Approximate values: calculated results with some random noise added.

Our approximate DFT-HSE06 estimate of the metastable E_CBM - E(1-/2-) for the (Si_{Hf} + Si_{Hf}) complex in HZO (Pc, ordered alloy) (remark: some electrons of Si_Hf–Si_Hf(-2) may be the host's own) is about 1.30 eV.
Evaluating the metastable E_CBM - E(2+/1+) for the (V_{O} + N_{O}) complex in monoclinic hafnia (P2₁/c) with approximate DFT-HSE06 gives 4.30 eV.
For the (Liᵢ + Mg_{Hf}) complex in monoclinic hafnia (P2₁/c) (remark: the host may rearrange around Mg_Hf–Li_i(+1)), the metastable E_CBM - E(1+/0) expected from approximate DFT-HSE06 is about 4.2 eV.
For the metastable E_CBM - E(2+/1+) for the (Hᵢ + F_{S}) complex in 2H-molybdenum disulphide, the approximate DFT-HSE06 value is about 1.18 eV.
Applied to the (N_{O} + Al_{Hf}) complex in monoclinic hafnia (P2₁/c), approximate DFT-HSE06 gives the metastable E_CBM - E(1-/2-) as 3.31 eV.
The approximate DFT-HSE06 result for the metastable E_CBM - E(6+/5+) of the (V_{O} + C_{O}) complex in bixbyite indium(III) oxide (remark: C_O–v_O(+6) may not be converged) is about 0.7 eV.
For S on O's site next to Si on Ga's site in beta-Ga2O3 (C2/m), we find the approximate DFT-HSE06 metastable E_CBM - E(4+/3+) to be about 4.1 eV.
In approximate DFT-HSE06, the metastable E_CBM - E(2+/1+) associated with the (Hᵢ + Hᵢ) complex in wurtzite beryllia (P6₃mc) is 3.85 eV.
The value we adopt for the approximate DFT-HSE06 metastable E_CBM - E(4+/3+) of the (Si_{La} + Hf_{La}) complex in hexagonal lanthana (remark: the host may rearrange around Hf_La–Si_La(+4)) is about 4.68 eV.
What does approximate DFT-HSE06 give for the metastable E_CBM - E(1-/2-) of the (Oᵢ + As_{Si}) complex in α-quartz silicon dioxide? about 0.08 eV.
Q: What is the approximate DFT-HSE06 metastable E_CBM - E(1+/0) for the (V_{Si} + V_{O}) complex in disilicon dinitride oxide (Cmc2₁)? A: about 5.7 eV.
[approximate DFT-HSE06] The metastable E_CBM - E(3+/2+) for the (S_{O} + Hf_{Ga}) complex in β-gallium(III) oxide is about 2.9 eV.
When the (Hᵢ + N_{O}) complex in cassiterite (stannic oxide) (remark: N_O–H_i(+5) may not be converged; the host may rearrange around N_O–H_i(+5)) is treated with approximate DFT-HSE06, the metastable E_CBM - E(5+/4+) is 2.14 eV.
The approximate DFT-HSE06 metastable E_CBM - E(0/1-) for the (N_{O} + Be_{Ga}) complex in monoclinic gallium(III) oxide is about 2.54 eV.
When the (Mg_{Hf} + Al_{Zr}) complex in HZO (Pc, ordered alloy) (remark: Al_Zr–Mg_Hf can rearrange into a lower defect) is treated with approximate DFT-HSE06, the metastable E_CBM - E(2-/3-) is about 3.3 eV.
Checked the approximate DFT-HSE06 metastable E_CBM - E(1-/2-) for the (N_{O} + Ba_{Hf}) complex in monoclinic hafnia (P2₁/c) and got about 2.3 eV.
